Neural-network predictions for possibly hypothetical materials (not calculations).

A (012)-oriented surface of SrAu2SnS4 (I222) was studied in ML-r2SCAN+rVV10, where its surface energy equals 0.4 J/m^2. Within ML-r2SCAN, a (101)-oriented surface of Cu5Zn7 (C2/m) is found to have a surface energy of 1.2 J/m^2. Within ML-r2SCAN, a (011)-oriented surface of CaAl2 (Imma) is found to have a surface energy of 0.9 J/m^2. A (111)-oriented surface of La2Y2Pt3 (I213) was studied in ML-r2SCAN, where its surface energy equals 1.1 J/m^2. A (11-1)-oriented surface of MnSn2Se2Cl2 (C2/m) was studied in ML-r2SCAN+rVV10, where its surface energy equals 0.3 J/m^2. Within ML-r2SCAN+rVV10, a (01-15)-oriented surface of Y4C4Te (R-3m) is found to have a surface energy of 1.0 J/m^2. A (01-12)-oriented surface of FeSc7Cl12 (R-3) was studied in ML-r2SCAN, where its surface energy equals 0.2 J/m^2. Within ML-r2SCAN, a (10-1)-oriented surface of WRhIr (P21/m) is found to have a surface energy of 3.0 J/m^2. Within ML-r2SCAN+rVV10, a (111)-oriented surface of magnesium hydroxide (Mg(OH)2) (P212121) is found to have a surface energy of 0.8 J/m^2. Within ML-r2SCAN, a (110)-oriented surface of MnNi4Pd3 (Im-3m) is found to have a surface energy of 1.9 J/m^2. Within ML-r2SCAN, a (0001)-oriented surface of KTeS2 (R-3m) is found to have a surface energy of 0.2 J/m^2. Within ML-r2SCAN+rVV10, a (10-2)-oriented surface of Cs3IF2 (P21/m) is found to have a surface energy of 0.2 J/m^2. A (001)-oriented surface of Ho6Hf14Sc7Ga24C14 (P4mm) was studied in ML-PBEsol, where its surface energy equals 1.3 J/m^2. The (112) surface of LiSr2AlSb2H2 (P-4m2) was studied in ML-r2SCAN, where its surface energy equals 0.6 J/m^2. Within ML-r2SCAN, a (001)-oriented surface of KP(CO3)2 (C2/c) is found to have a surface energy of 0.2 J/m^2. Within ML-r2SCAN, the (0001) surface of In6Cu3NiSb2 (P6/mmm) is found to have a surface energy of 0.4 J/m^2. Within ML-PBEsol, a (11-21)-oriented surface of Cr3FeGa3B2 (P-62m) is found to have a surface energy of 2.0 J/m^2. Within ML-r2SCAN+rVV10, a (100)-oriented surface of CsPbPSe4 (Pnma) is found to have a surface energy of 0.2 J/m^2. Within ML-r2SCAN+rVV10, a (01-111)-oriented surface of Y8BTe4S3 (R-3m) is found to have a surface energy of 0.8 J/m^2. The (102) surface of LuCuF (P4/nmm) was studied in ML-r2SCAN, where its surface energy equals 0.8 J/m^2. Within ML-r2SCAN+rVV10, a (110)-oriented surface of Tb3CaTe2 (Immm) is found to have a surface energy of 0.8 J/m^2. A (11-20)-oriented surface of Mg3WO6 (R-3) was studied in ML-r2SCAN, where its surface energy equals 1.1 J/m^2. The (110) surface of PtCd4 (Im-3m) was studied in ML-r2SCAN, where its surface energy equals 0.9 J/m^2. A (111)-oriented surface of Mn4Al3V6Cr (P4/mmm) was studied in ML-r2SCAN, where its surface energy equals 2.3 J/m^2. A (10-10)-oriented surface of Ga4Si (P3m1) was studied in ML-r2SCAN, where its surface energy equals 0.6 J/m^2. Within ML-r2SCAN+D4, the (20-1) surface of Ga2Se5 (C2) is found to have a surface energy of 0.1 J/m^2. A (10-1)-oriented surface of Cu2ScTe3 (C2/m) was studied in ML-r2SCAN+rVV10, where its surface energy equals 0.4 J/m^2. Within ML-r2SCAN, a (01-12)-oriented surface of Mg7Pd2Ag (P3m1) is found to have a surface energy of 0.9 J/m^2. A (100)-oriented surface of Zn3Ti2P2Se4 (I-42d) was studied in ML-r2SCAN, where its surface energy equals 0.5 J/m^2. A (102)-oriented surface of Mg2MoMn2RhGe4 (P-4m2) was studied in ML-r2SCAN, where its surface energy equals 1.2 J/m^2. Within ML-r2SCAN, a (31-1)-oriented surface of Cu5Ge2 (C2/m) is found to have a surface energy of 0.9 J/m^2. A (011)-oriented surface of C20H30N2O6P2 (P-1) was studied in ML-r2SCAN+rVV10, where its surface energy equals 0.1 J/m^2.